1. PrScAg2P4O14 in Amm2: ML-r²SCAN K0 92 GPa
2. GaPdAu2 in P4/mmm: ML-r²SCAN K0 149 GPa
3. TiCuSr in P-62m: ML-r²SCAN K0 43.9 GPa
4. CoCs6S4 in P6_3mc: ML-r²SCAN+rVV10 K0 20.1 GPa
5. PtMgSr3O6 in R-3c: ML-r²SCAN K0 117 GPa
6. GaMnAc in Pnma: ML-r²SCAN K0 51.3 GPa
7. Sn15Ca5C6S14 in Pmmm: ML-r²SCAN K0 49.6 GPa
8. K2Mn7Ru4O22H2 in Cm: ML-r²SCAN+U K0 129 GPa
9. Zn3Li5 in I4/mcm: ML-r²SCAN K0 31.0 GPa
10. Sn6V6Gd in P6_222: ML-r²SCAN K0 106 GPa
11. La5Sb4S in R-3m: ML-r²SCAN K0 59 GPa
12. BeReTi2 in P4/mmm: ML-r²SCAN K0 174 GPa